Estimated by a model fitted to DFT

Calculations on hexagonal Mg(101̄1) with a CrB-type NiB(110) overlayer with surrogate r2SCAN+rVV10 yield a work of separation per unit area of 2.96 J/m^2.
With surrogate r2SCAN+rVV10, we obtain for the Co(0001)/LaAlO₃(101̄0) interface (remark: this method failed a lab check: a work of adhesion's change between two substrates) an interface separation energy of 1.24 J/m^2.
Calculations on tetragonal NbPd₃(101) with a tetragonal Hf₂Ge(211) overlayer with surrogate r2SCAN+rVV10 yield a work of separation per unit area of 4.08 J/m^2.
Calculations on P6/mmm AlB2(0001) on Fm-3m Pt(110) with surrogate r2SCAN+rVV10 yield a work of separation per unit area of 5.87 J/m^2.
With surrogate r2SCAN+rVV10, we obtain for Fm-3m RbF(100) on P-3m1 Er2O2Se(0001) a work of separation per unit area of 0.37 J/m^2.
Calculations on Pnma LaFeO3(100) on R-3 CaSnO3(10-14) with surrogate r2SCAN+rVV10 yield a work of separation per unit area of 2.06 J/m^2.
With surrogate r2SCAN+rVV10, we obtain for orthorhombic Ba₂ZnAs₂(110) with a hexagonal Pt₂Si₃(0001) overlayer (remark: this method failed a lab check: work of separation) a work of separation per unit area of 1.14 J/m^2.
Calculations on P63mc MoN(10-11) on P63/mmc Tb(10-10) with surrogate r2SCAN+rVV10 yield a work of separation per unit area of 3.98 J/m^2.